Approximate values from a learned model for materials that may not exist (not calculations)

ML-r2SCAN meta-GGA predicts that Pd4SnMg3La4 in P-4m2 has a bare plasma frequency ωpl of 2.8 eV.